Values estimated by a neural network (not first-principles results):

compound & symmetry & method & remark & result \\
\hline
La3Au3Sb4 & Cmmm & ML-r2SCAN+rVV10 & - & ΔE$_{f}$ -1.03 eV/atom \\
triclinic C$_{39}$H$_{31}$IO$_{4}$S & P1, triclinic & ML-r2SCAN+rVV10 & - & electron effective mass 10.7 m_e \\
monoclinic Ag3 Cl24 Cs8 Li1 Sb4 & P2, monoclinic & ML-r²SCAN & - & shear modulus 7.8 GPa \\
Ga$_{0.375}$In$_{0.625}$As/In$_{0.5}$Al$_{0.375}$Ga$_{0.125}$As$_{0.75}$Sb$_{0.25}$ interface on InP$_{0.6875}$Sb$_{0.3125}$(001) & - & ML-HSE06 + SOC & this method failed a lab check & band offset VBM(In$_{0.625}$Ga$_{0.375}$As) − VBM(In$_{0.5}$Al$_{0.375}$Ga$_{0.125}$As$_{0.75}$Sb$_{0.25}$) 0.02 eV \\